Surrogate-model predictions

WC(10-10) (P-6m2)/NdCd(111) (Pm-3m) was studied in ML-estimated r2SCAN+rVV10, where its work of separation per unit area equals 3.05 J/m2.

Th(100) (Fm-3m)/MgAl2O4(100) (Fd-3m) was studied in ML-estimated r2SCAN+rVV10 (remark: this method failed a lab check: work of separation), where its work of separation per unit area equals 2.17 J/m2.